Machine-learned estimates follow: all values approximate what the named method would give, and none is a calculation or measurement. Some random noise has been added.

In the case of a S–Te defect pair (S_{i}–Te_{As}) in zinc-blende AlAs, the binding energy (energy cost of separating the pair) for neutral defects from ML-estimated HSE06 is 1.4 eV.
Our ML-estimated HSE06 estimate of the complex binding energy (> 0 is attractive) for neutral pair from neutral constituents for the Hf–Si complex (Hf_i–Si_Ge) in rutile GeO2 (No. 136) is 0.7 eV.
The short answer is that the ML-estimated HSE06 association energy (neutral defects, isolated defects minus complex) for Cr on Ca's site next to Li on Ca's site in CaF2 (Fm-3m) is about 7.2 eV.
Method: ML-estimated HSE06; property: binding energy E_b (energy released on pairing) for neutral pair from neutral constituents; structure: a P–Pt defect pair (P_S–Pt_i) in 2H-MoS2; value: 1.7 eV.
In this work, the E_bind for neutral pair from neutral constituents (isolated defects minus complex) for substitutional Ag on the Si site neighboring substitutional Be on the Si site in 3C-carborundum (F-43m, #216) at the ML-estimated HSE06 level is 0.4 eV.
In the ML-estimated HSE06 description of the (C_O + Mo_i) complex in sinoite (Si2N2O), the binding energy (neutral defects, positive = bound) is about 5.7 eV.
System: a defect pair of a S substitutional and Na in an interstitial position ($\mathrm{S_{C}}$–$\mathrm{Na_{i}}$) in diamond (carbon); functional: ML-estimated HSE06; binding energy (neutral pair from neutral constituents, positive means attraction): 1.4 eV.
As for the (Ta_In + Ni_i) complex in bixbyite In2O3, the pair binding energy (positive if bound) for neutral defects with ML-estimated HSE06 comes out at 0.1 eV.
We consider a defect pair of a phosphorus dopant on an oxygen site and a carbon dopant on an oxygen site (P_O–C_O) in cubic Y2O3, for which the ML-estimated HSE06 association energy (neutral pair from neutral constituents, positive if bound) is about 3.26 eV.
Evaluating the binding energy Eb (positive = bound) for neutral defects for the Sᵢ–V_O pair in baddeleyite (ZrO₂) with ML-estimated HSE06 gives about 6.91 eV.
For reference, the ML-estimated HSE06 binding energy (positive if they attract) (between neutral defects) for a cobalt–iron defect pair (Co_Al–Feᵢ) in 2H-AlN is about 2.05 eV.
Using ML-estimated HSE06, we find that the binding energy (neutral defects, > 0 is attractive) for a vanadium interstitial defect adjacent to a lithium dopant on a copper site in Cu$_2$O (dicopper oxide) (Pn-3m, cubic) is 1.7 eV.
For the F_S-Pd_i complex in 2H-MoS2 (#194), we find the ML-estimated HSE06 binding energy (positive if they attract) (between neutral defects) to be 0.8 eV.
The ML-estimated HSE06 prediction for the pair binding energy (neutral pair from neutral constituents, positive if bound) of substitutional Zr on the Be site paired with S in an interstitial position in wurtzite beryllium monoxide is about 5.42 eV.
For the complex binding energy (neutral defects, energy released on pairing) of Li on La's site next to Ta on La's site in rhombohedral LaAlO3 (R-3c), ML-estimated HSE06 yields 5.05 eV.
